Estimates for ideal, clean interfaces

## GdTaO4(001)/Ge2ON2(110) interface
surrogate r²SCAN+rVV10 results
work of separation: 2.1 J/m2

## Nb6C5(110)/TiSe(10-10) interface
surrogate r²SCAN+rVV10 results
work of separation: 2.18 J/m2

## Au(001) on Sr-ended SrHfO3(101) (orthorhombic perovskite structure)
surrogate r²SCAN+rVV10 results
remark: this method failed a lab check: a work of adhesion's change between two substrates
work of separation: 0.95 J/m2

## Ti2GaN(0001)/ZrTe5(010) interface
surrogate r²SCAN+rVV10 results
work of separation: 2.19 J/m2

## CuAl(001)/YPt3(111) interface
surrogate r²SCAN+rVV10 results
work of separation: 3.4 J/m2

## BaMgF4(010)/SnSe(010) (Cmcm) interface
surrogate r²SCAN+rVV10 results
work of separation: 0.34 J/m2

## La2GeI2(0001)/AlAs(111)A interface
surrogate r²SCAN+rVV10 results
work of separation: 0.23 J/m2

## ZrTe5(010)/KCuO2(010) interface
surrogate r²SCAN+rVV10 results
remark: this method failed a lab check: work of separation
work of separation: 0.19 J/m2